Rough figures, taken from calculations and perturbed at random.

As for a pair made of a carbon-on-silicon antisite defect and an aluminum-on-silicon substitution in 3C-SiC, the trap level E_t − E_v (0/-1) with approximate hybrid DFT (HSE06) comes out at about 1.0 eV.
Within approximate DFT (r2SCAN), the trap level E_t − E_v (+1/0) for Y on Al's site next to a vacancy of N in wurtzite AlN (P63mc) comes to about 3.0 eV.
In the case of a pair made of an oxygen self-interstitial and a germanium-on-zirconium substitution in monoclinic ZrO₂, the E_b (positive = bound) for Ge_Zr (q = -2) + Oᵢ (q = -2) → (Ge_Zr–Oᵢ) (q = -4) from approximate DFT (r2SCAN) is about -0.04 eV.
The approximate DFT (r2SCAN) trap level E_t − E_v (+2/0) for a pair made of a vacancy on the phosphorus sublattice and a cadmium-on-indium substitution in InP is 0.27 eV.
For Si on In's site next to interstitial H in zinc-blende InP (F-43m), the metastable trap depth E_c − E_t (+1/0) at the approximate hybrid DFT (HSE06) level of theory is 0.6 eV.
Evaluating the metastable trap depth E_c − E_t (-1/-2) for Ti on Hf's site next to a vacancy of Hf in HfSiO4 (I41/amd) with approximate hybrid DFT (HSE06) gives 5.82 eV.
We consider the Sb-on-As substitutional defect at the interface of In₀.₅Al₀.₅As on (001)-oriented In₀.₅Ga₀.₅As (1.44×10¹⁴ cm⁻²), for which the approximate hybrid DFT (HSE06) dopant energy at the interface relative to that in bulk In₀.₅Ga₀.₅As is 0.02 eV.
For Pnma GeSe(001) on P-1 HfZrO4(001) [baddeleyite (001)], approximate r2SCAN+rVV10 with HSE06 band edges gives the valence band offset of the film with respect to the substrate as about 2.98 eV.
Note on V_Au-mediated Nb_Au diffusion in Au: vacancy formation energy (VFE) with approximate DFT (r2SCAN) is about 0.74 eV.
